Provenance: each value below was estimated by a machine-learned model emulating the named method, and none was calculated or measured. Some random noise has been added.

With the ML-predicted r²SCAN+rVV10 functional, the work of separation after relaxation for a layer of Pt(001) on a substrate of Hf-ended orthorhombic perovskite-type SrHfO₃(010) with boron at a dose of 6.0e14 cm^-2 sandwiched between them (remark: this method failed a lab check: a work of adhesion's change between two substrates) works out to about 2.40 J/m^2.
For reference, the ML-predicted HSE06 binding energy E<sub>b</sub> (neutral pair from neutral constituents, positive means attraction) for the B-Sc pair (B<sub>i</sub>–Sc<sub>Si</sub>) in Si-I is 4.4 eV.
The value we adopt for the ML-predicted HSE06 binding energy (positive if they attract) (between neutral defects) of a nearest-neighbor In_{Si}–V_{C} pair in 3C-silicon carbide (F-43m) is about 3.7 eV.
Density functional theory with ML-predicted HSE06 puts the pairing energy (positive = bound) for neutral pair from neutral constituents for interstitial F next to interstitial Pt in rutile SnO2 (P42/mnm) at 2.7 eV.
For reference, the ML-predicted r2SCAN dopant segregation energy (best interface site relative to the semiconductor interior, negative if the interface is preferred) for carbon on a host lattice site at the interface of In₀.₉P₀.₁O₁.₆ on Si(001) (remark: an idealized interface; a learned potential made the glass) is -1.40 eV.
Note that the ML-predicted r2SCAN segregation energy for a single zinc interstitial at the Ge(111) face beneath a layer of PdSi (MnP type) (remark: an idealized interface) is about -2.3 eV.
System: As on a lattice site complexed with a S interstitial defect in diamond-cubic Ge; functional: ML-predicted HSE06; E_bind for neutral defects (positive = bound): 0.2 eV.
For the interstitial trapping energy for a monovacancy with three In substituted in its first shell in diamond-cubic Ge with interstitial tungsten attached (remark: all defects neutral), the ML-predicted HSE06 value is 2.37 eV.
For reference, the ML-predicted HSE06 interstitial trapping energy (energy before capture minus energy after, neutral charge states throughout) for the complex formed when an extra zinc atom between lattice sites joins a single Zn2V defect in Ge is about 3.23 eV.
Density functional theory with ML-predicted HSE06 puts the pair binding energy for neutral defects (positive means attraction) for a Sn-for-Sc substitution next to an O vacancy in cubic scandium oxide (No. 206) at 0.5 eV.
For the vacancy-dopant cluster AlN2V in diamond-cubic Ge (Fd-3m), we find the ML-predicted HSE06 overall cluster binding energy (all species neutral, positive when more stable than the fully separated parts) to be 4.0 eV.
In the case of one vanadium atom in an interstitial position at an interface site in the Er₃Si₅ (AlB2 type with ordered vacancies)/Ge(110) stack (remark: an idealized interface), the segregation energy per atom (most stable interface position minus a position inside the semiconductor) from ML-predicted r2SCAN is about -3.0 eV.
As for a single nickel interstitial at the YRh/Si(111) interface (remark: an idealized interface), the segregation energy with ML-predicted r2SCAN comes out at -1.39 eV.
The ML-predicted r²SCAN+rVV10 result for the film-substrate work of separation (including relaxation, with the impurity remaining on the surface where it is more stable) of the Cr(110)/antifluorite-type Na₂O(111) interface with oxygen impurities at 1.9e14 cm⁻² (remark: this method failed a lab check: a work of adhesion's change between two substrates) is 0.5 J/m^2.
With exchange and correlation described by ML-predicted HSE06, the binding energy (positive if they attract) (between neutral defects) for interstitial Ag next to interstitial S in zinc-blende SiGe (F-43m, an ordered alloy) is 0.71 eV.
The ML-predicted HSE06 value of the binding energy (neutral defects, energy released on pairing) for Co on Si's site next to interstitial Au in diamond cubic Si (Fd-3m) is 2.37 eV.
Note that the ML-predicted r2SCAN segregation energy (dopant energy at the best interface site minus that inside the semiconductor) for the Na_i defect sitting between the ZrW₂ film and the Si(110) surface (remark: an idealized interface) is -2.2 eV.
